ML estimates for possibly hypothetical materials (not first-principles results).

Compound	Method	Remark	E [GPa]
amorphous Fe74P20B6	ML-r2SCAN meta-GGA	a learned potential made the glass; the modulus is about 15% above a fully relaxed glass's	153
amorphous Ir86Ti14 oxynitride with 37% N	ML-r2SCAN+rVV10	a learned potential made the glass	119
melt-quenched amorphous Ti0.82Y0.18O1.91	ML-r2SCAN+rVV10	a learned potential made the glass	124
melt-quenched amorphous Zr0.58Ba0.25Hf0.17O1.75	ML-r2SCAN+rVV10	a learned potential made the glass	96
amorphous Y72Ta17Al11 oxide	ML-r2SCAN+rVV10	a learned potential made the glass	115
amorphous In71W20Sn9 oxide	ML-r2SCAN+rVV10	a learned potential made the glass	93
amorphous B at 2.554 g/cm³	ML-r2SCAN+rVV10	a learned potential made the glass	370
melt-quenched amorphous Te0.63Ta0.37O2.19	ML-r2SCAN+rVV10	a learned potential made the glass	60
melt-quenched amorphous silicon zirconium boron oxynitride (Zr/(Si+Zr+B) = 0.24, B/(Si+Zr+B) = 0.07, N/(N+O) = 0.18)	ML-r2SCAN+rVV10	a learned potential made the glass	90
melt-quenched amorphous Zn0.48In0.31Y0.21O1.26	ML-r2SCAN+rVV10	a learned potential made the glass	100
amorphous La41Ga32Mo20Zr7 oxide	ML-r2SCAN+rVV10	a learned potential made the glass	77
melt-quenched amorphous Zr0.81Ga0.19O1.91	ML-r2SCAN+rVV10	a learned potential made the glass	136